Machine-learning estimates, not calculations

We ran ML-predicted hybrid DFT (HSE06) on the C-H pair (C$_{\mathrm{O}}$–H$_{\mathrm{i}}$) in hexagonal GeO$_{2}$ (remark: shallow levels aren't counted) and found that its charge-state transition level (3+/+) referenced to the VBM is 1.42 eV.

When a pair made of an Al-on-Si substitution and interstitial vanadium in tetragonal ZrSiO$_{4}$ (space group I4$_{1}$/amd) is calculated with ML-estimated hybrid DFT (HSE06) (remark: shallow levels aren't counted), the charge-state transition level (+/0) referenced to the VBM is 4.12 eV.

When the Al-Be pair (Al$_{\mathrm{Si}}$–Be$_{\mathrm{i}}$) in Si-I is calculated with ML-hybrid DFT (HSE06) (remark: shallow levels aren't counted), the charge-state transition level (+/-) referenced to the VBM is 1.09 eV.

We ran surrogate hybrid DFT (HSE06) on the F-Ta pair (F$_{\mathrm{O}}$–Ta$_{\mathrm{Si}}$) in sinoite (Si$_{2}$N$_{2}$O) (remark: shallow levels aren't counted) and found that its charge-state transition level (-/2-) referenced to the VBM is 5.49 eV.

We ran ML-hybrid DFT (HSE06) on the Li-C pair (Li$_{\mathrm{La}}$–C$_{\mathrm{i}}$) in hexagonal La$_{2}$O$_{3}$ (remark: shallow levels aren't counted) and found that its charge-state transition level (3+/2+) referenced to the VBM is 0.34 eV.

We ran ML-estimated hybrid DFT (HSE06) on the Si-Cl pair (Si$_{\mathrm{Al}}$–Cl$_{\mathrm{i}}$) in wurtzite AlN (remark: shallow levels aren't counted) and found that its charge-state transition level (0/2-) referenced to the VBM is 5.53 eV.

When Sb on Ge's site next to Se on Ge's site in diamond-cubic Ge (space group Fd-3m) is calculated with estimated hybrid DFT (HSE06) (remark: shallow levels aren't counted), the charge-state transition level (3+/2+) referenced to the VBM is 0.17 eV.

When the I-K pair (I$_{\mathrm{O}}$–K$_{\mathrm{i}}$) in zircon-type HfSiO$_{4}$ is calculated with surrogate hybrid DFT (HSE06) (remark: shallow levels aren't counted), the charge-state transition level (4+/3+) referenced to the VBM is 0.2 eV.

We ran surrogate hybrid DFT (HSE06) on the Sr-H pair (Sr$_{\mathrm{Si}}$–H$_{\mathrm{i}}$) in alpha-quartz SiO$_{2}$ (space group P3$_{2}$21) (remark: shallow levels aren't counted) and found that its charge-state transition level (-/3-) referenced to the VBM is 7.52 eV.

When the B-N pair (B$_{\mathrm{C}}$–N$_{\mathrm{i}}$) in cubic diamond (C) is calculated with ML-hybrid DFT (HSE06) (remark: shallow levels aren't counted), the charge-state transition level (+/0) referenced to the VBM is 0.14 eV.

When the Na-Sn pair (Na$_{\mathrm{In}}$–Sn$_{\mathrm{In}}$) in bixbyite In$_{2}$O$_{3}$ (space group Ia$\bar{3}$) is calculated with ML-predicted hybrid DFT (HSE06) (remark: shallow levels aren't counted), the charge-state transition level (+/0) referenced to the VBM is 0.5 eV.

We ran estimated hybrid DFT (HSE06) on the Lu-Li pair (Lu$_{\mathrm{Zr}}$–Li$_{\mathrm{i}}$) in monoclinic ZrO$_{2}$ (space group P2$_{1}$/c) (remark: shallow levels aren't counted) and found that its acceptor ionization energy (0/-) is 5.21 eV.

We ran ML-hybrid DFT (HSE06) on the As-Y pair (As$_{\mathrm{Ti}}$–Y$_{\mathrm{Ti}}$) in anatase TiO$_{2}$ (space group I4$_{1}$/amd) (remark: shallow levels aren't counted) and found that its charge-state transition level (+/0) referenced to the VBM is 0.94 eV.

When the Ti-K pair (Ti$_{\mathrm{C}}$–K$_{\mathrm{i}}$) in 4H-SiC is calculated with ML-predicted hybrid DFT (HSE06) (remark: shallow levels aren't counted), the charge-state transition level (+/0) referenced to the VBM is 2.59 eV.

We ran ML-predicted hybrid DFT (HSE06) on the Se-Y pair (Se$_{\mathrm{O}}$–Y$_{\mathrm{Al}}$) in alpha-Al$_{2}$O$_{3}$ (space group R$\bar{3}$c) (remark: shallow levels aren't counted) and found that its charge-state transition level (+/0) referenced to the VBM is 2.16 eV.

When the F-vacancy pair (F$_{\mathrm{S}}$–V$_{\mathrm{W}}$) in tungstenite (WS$_{2}$) (space group P6$_{3}$/mmc) is calculated with ML-predicted hybrid DFT (HSE06) (remark: shallow levels aren't counted), the charge-state transition level (-/2-) referenced to the VBM is 0.92 eV.

We ran ML-estimated hybrid DFT (HSE06) on the I-Mg pair (I$_{\mathrm{P}}$–Mg$_{\mathrm{Ga}}$) in zinc-blende GaP (remark: shallow levels aren't counted) and found that its charge-state transition level (+/-) referenced to the VBM is 2.2 eV.

We ran ML-estimated hybrid DFT (HSE06) on the Na-Sc pair (Na$_{\mathrm{In}}$–Sc$_{\mathrm{Zn}}$) in monoclinic indium gallium zinc oxide InGaZnO$_{4}$ (space group P2/m) (ordered mixed crystal) (remark: shallow levels aren't counted) and found that its charge-state transition level (+/0) referenced to the VBM is 0.33 eV.

When Mg on Ga's site next to Y on Ga's site in wurtzite GaN (space group P63mc) is calculated with surrogate hybrid DFT (HSE06) (remark: shallow levels aren't counted), the acceptor ionization energy (0/-) is 0.21 eV.

When the Ag-Zr pair (Ag$_{\mathrm{Al}}$–Zr$_{\mathrm{La}}$) in rhombohedral LaAlO$_{3}$ is calculated with ML-hybrid DFT (HSE06) (remark: shallow levels aren't counted), the charge-state transition level (2+/+) referenced to the VBM is 0.22 eV.

We ran estimated hybrid DFT (HSE06) on the Cu-F pair (Cu$_{\mathrm{i}}$–F$_{\mathrm{i}}$) in monoclinic HfO$_{2}$ (remark: shallow levels aren't counted) and found that its charge-state transition level (0/2-) referenced to the VBM is 5.06 eV.

We ran estimated hybrid DFT (HSE06) on the Be-W pair (Be$_{\mathrm{Hf}}$–W$_{\mathrm{Hf}}$) in monoclinic hafnium zirconium oxide HfZrO$_{4}$ (space group Pc) (ordered mixed crystal) (remark: shallow levels aren't counted) and found that its charge-state transition level (2+/+) referenced to the VBM is 0.94 eV.

We ran ML-predicted hybrid DFT (HSE06) on B on Ga's site next to interstitial Mn in β-Ga2O3 (space group C2/m) (remark: shallow levels aren't counted) and found that its charge-state transition level (+/0) referenced to the VBM is 3.73 eV.

When the Cd-S pair (Cd$_{\mathrm{Zn}}$–S$_{\mathrm{O}}$) in B4 ZnO is calculated with ML-predicted hybrid DFT (HSE06) (remark: shallow levels aren't counted), the charge-state transition level (+/0) referenced to the VBM is 0.54 eV.

When the I-Nb pair (I$_{\mathrm{N}}$–Nb$_{\mathrm{Si}}$) in β-Si$_{3}$N$_{4}$ is calculated with ML-predicted hybrid DFT (HSE06) (remark: shallow levels aren't counted), the charge-state transition level (2+/+) referenced to the VBM is 2.42 eV.

We ran ML-hybrid DFT (HSE06) on the F-Fe pair (F$_{\mathrm{O}}$–Fe$_{\mathrm{Ti}}$) in tetragonal SrTiO$_{3}$ (space group I4/mcm) (remark: shallow levels aren't counted) and found that its charge-state transition level (+/0) referenced to the VBM is 0.86 eV.